Within ML-r2SCAN with HSE06 band edges, Cl substituting for O in rhombohedral Li₈PbO₆ (#148) (remark: further charges may be stable) is found to have a (+/0) thermodynamic transition level above the valence band edge of 3.40 eV.